# Output of a DFT surrogate for possibly hypothetical materials (not simulated directly)

When Mg4Ga2GeIr3 (space group R3m) is calculated with ML-r2SCAN meta-GGA, the N(E_F) with SOC is 0.32 per eV per atom.
We ran ML-r2SCAN meta-GGA on intermetallic Ta3Al12Cu5Ir10 (space group P1) and found that its N(E_F) with SOC is 0.24 per eV per atom.
When intermetallic Ca8IrFe2 (space group Immm) is calculated with ML-r2SCAN meta-GGA, the N(E_F) with SOC is 0.6 per eV per atom.
When intermetallic Mg3Nb3Al8Au (space group P3m1) is calculated with ML-r2SCAN meta-GGA, the N(E_F) with SOC is 0.35 per eV per atom.